Crystal	Symmetry	Theory	Predicted electronic band gap [eV]
Cs2La2TiRe2O10	P-1	ML-r2SCAN+U+rVV10	1.02